Estimated by a model fitted to DFT

Task: estimate the ML-predicted r2SCAN+rVV10 result for orthorhombic Zr2Se(100) deposited on hexagonal AuSn(0001).
Answer: interfacial work of separation 2.13 J/m^2

Q: What does ML-predicted r2SCAN+rVV10 give for I4/mcm CoSn2(110) on Im-3m Nb(110)?
A: The interfacial work of separation is 3.21 J/m^2.

Q: What does ML-predicted r2SCAN+rVV10 give for tetragonal Mo2N(001) deposited on cubic BaZrO3(100) (remark: this method failed a lab check: work of separation)?
A: The interfacial work of separation is 2.84 J/m^2.

Q: What does ML-predicted r2SCAN+rVV10 give for orthorhombic Rh2S3(001) deposited on rhombohedral CuGaO2(01-12)?
A: The interfacial work of separation is 0.89 J/m^2.

Q: What does ML-predicted r2SCAN+rVV10 give for P63/mmc AuSn(10-10) on P-3m1 La2O2S(0001) (remark: this method failed a lab check: work of separation)?
A: The interfacial work of separation is 0.58 J/m^2.

Q: What does ML-predicted r2SCAN+rVV10 give for cubic TbTe(100) deposited on hexagonal CdS(11-20) (remark: this method failed a lab check: work of separation)?
A: The interfacial work of separation is 0.7 J/m^2.

Q: What does ML-predicted r2SCAN+rVV10 give for cubic NdZn(110) deposited on tetragonal Ta5Si3(110)?
A: The interfacial work of separation is 3.15 J/m^2.

Task: estimate the ML-predicted r2SCAN+rVV10 result for Zn(0001) on ZrC(001) (rock salt structure) (remark: this method has passed no lab check, and failed one on pairs that react).
Answer: interfacial work of separation 1.79 J/m^2